Surrogate-model predictions

{"compound": "Im-3m Nb(110) on P63/mmc V2GaC(0001)", "method": "ML-estimated r²SCAN+rVV10", "work of separation [J/m²]": 4.97}
{"compound": "film of 1T-PtTe₂ (0001) on cubic PdCu₃ (100)", "method": "ML-estimated r²SCAN+rVV10", "work of separation [J/m²]": 1.65}
{"compound": "V-ended V₃Si (001)/Ag (001) interface", "method": "ML-estimated r²SCAN+rVV10", "remark": "this method has passed no lab check, and failed one on pairs that react", "work of separation [J/m²]": 2.5}
{"compound": "film of cubic Ti₂C (111) on cubic GaN (111)A", "method": "ML-estimated r²SCAN+rVV10", "remark": "this method failed a lab check: work of separation", "work of separation [J/m²]": 5.61}
{"compound": "MgB-ended MgB₂ (101̄4)/Be (0001) interface", "method": "ML-estimated r²SCAN+rVV10", "remark": "this method has passed no lab check, and failed one on pairs that react", "work of separation [J/m²]": 2.41}
{"compound": "P3221 SiO2(01-11) on R-3m LiCoO2(0001)", "method": "ML-estimated r²SCAN+rVV10", "work of separation [J/m²]": 1.3}
{"compound": "film of B2 TmTl (110) on hexagonal YCu₅ (101̄0)", "method": "ML-estimated r²SCAN+rVV10", "work of separation [J/m²]": 2.42}
{"compound": "film of B2 LiTl (100) on tetragonal CdSnAs₂ (110)", "method": "ML-estimated r²SCAN+rVV10", "remark": "this method failed a lab check: work of separation", "work of separation [J/m²]": 1.24}
{"compound": "Pna21 MgGeN2(010) on P-4m2 AlGaAs2(100) [zincblende (110)]", "method": "ML-estimated r²SCAN+rVV10", "work of separation [J/m²]": 1.2}
{"compound": "film of hexagonal Re (101̄0) on tetragonal KGa₃ (112)", "method": "ML-estimated r²SCAN+rVV10", "remark": "this method failed a lab check: work of separation", "work of separation [J/m²]": 2.82}
{"compound": "P4/mmm PdHg(110) on P21/c MoO2(010)", "method": "ML-estimated r²SCAN+rVV10", "work of separation [J/m²]": 0.84}
{"compound": "film of TaN (101̄1) (P6̄2m) on hexagonal MoC (101̄0)", "method": "ML-estimated r²SCAN+rVV10", "work of separation [J/m²]": 3.88}
{"compound": "film of tetragonal YB₄ (100) on full-Heusler Co₂FeAl (111)", "method": "ML-estimated r²SCAN+rVV10", "work of separation [J/m²]": 3.82}
{"compound": "film of orthorhombic BaI₂ (100) on orthorhombic Ge₂ON₂ (110)", "method": "ML-estimated r²SCAN+rVV10", "work of separation [J/m²]": 0.73}
{"compound": "film of hexagonal BeO (101̄0) on rhombohedral RbLuO₂ (0001)", "method": "ML-estimated r²SCAN+rVV10", "work of separation [J/m²]": 0.35}
{"compound": "film of trigonal SiTe₂ (0001) on B2 NdCd (100)", "method": "ML-estimated r²SCAN+rVV10", "work of separation [J/m²]": 2.53}
{"compound": "film of hexagonal Ru (101̄0) on cubic BaMoO₃ (100)", "method": "ML-estimated r²SCAN+rVV10", "work of separation [J/m²]": 2.9}
{"compound": "film of fluorite-type PtIn₂ (110) on orthorhombic Ag₃PS₄ (010)", "method": "ML-estimated r²SCAN+rVV10", "remark": "this method failed a lab check: work of separation", "work of separation [J/m²]": 0.85}
{"compound": "Pb(001) on CaTiO3(100) (orthorhombic perovskite structure)", "method": "ML-estimated r²SCAN+rVV10", "remark": "this method failed a lab check: a work of adhesion's change between two substrates", "work of separation [J/m²]": 0.41}
{"compound": "Fm-3m ZrB12(100) on Pm-3m ErMg(110)", "method": "ML-estimated r²SCAN+rVV10", "work of separation [J/m²]": 3.62}
{"compound": "Nb₂O₅ (100)/Ti (0001) interface", "method": "ML-estimated r²SCAN+rVV10", "remark": "this method failed a lab check: a work of adhesion's change between two substrates", "work of separation [J/m²]": 4.3}
{"compound": "Al-ended Nb₂AlC (0001)/Hf (0001) interface", "method": "ML-estimated r²SCAN+rVV10", "remark": "this method has passed no lab check, and failed one on pairs that react", "work of separation [J/m²]": 3.75}
{"compound": "film of tetragonal ZrH₂ (101) on monoclinic SrAl₄O₇ (110)", "method": "ML-estimated r²SCAN+rVV10", "remark": "this method failed a lab check: work of separation", "work of separation [J/m²]": 1.48}
{"compound": "LaScO₃ (010)/Al (001) interface", "method": "ML-estimated r²SCAN+rVV10", "remark": "this method failed a lab check: a work of adhesion's change between two substrates", "work of separation [J/m²]": 1.65}